Surrogate-model predictions for real and hypothetical materials.

amorphous Se68Y32 oxynitride with 37% N | ML-HSE06 hybrid DFT (remark: a learned potential made the glass) | estimated band gap including tail states: 3.4 eV
Te21Se79 glass | ML-r2SCAN+D3 (remark: a learned potential made the glass) | estimated band gap (tail states excluded): 1.2 eV
(GeO2)0.707(Al2O3)0.22(TiO2)0.073 glass | ML-r2SCAN meta-GGA (remark: a learned potential made the glass) | estimated band gap including tail states: 3.5 eV
amorphous Se51Al36La13 oxide | ML-HSE06 hybrid DFT (remark: a learned potential made the glass) | estimated band gap including tail states: 4.8 eV
amorphous Al11Sb8Se81 | ML-r2SCAN+D3 (remark: a learned potential made the glass) | estimated band gap (tail states excluded): 1.3 eV
amorphous As66Te31Se3 | ML-HSE06 hybrid DFT (remark: a learned potential made the glass) | estimated band gap (tail states excluded): 1.5 eV
amorphous Si52Al48 oxynitride with 20% N | ML-HSE06 hybrid DFT (remark: a learned potential made the glass) | estimated band gap including tail states: 4.7 eV
(SrO)0.492(SiO2)0.439(Al2O3)0.07 glass | ML-HSE06 hybrid DFT (remark: a learned potential made the glass) | estimated band gap including tail states: 5.3 eV
(Al2O3)0.29(SiO2)0.551(La2O3)0.159 glass | ML-r2SCAN meta-GGA (remark: a learned potential made the glass) | estimated band gap including tail states: 4.3 eV
Si18Sb23Te59 glass | ML-r2SCAN+D3 (remark: a learned potential made the glass) | estimated band gap (tail states excluded): 1.2 eV
amorphous As58Ta42 oxynitride with 22% N | ML-r2SCAN meta-GGA (remark: a learned potential made the glass) | estimated band gap including tail states: 2.5 eV
amorphous Si66Sr20Fe8Y6 oxide | ML-r2SCAN meta-GGA (remark: a learned potential made the glass) | estimated band gap including tail states: 3.7 eV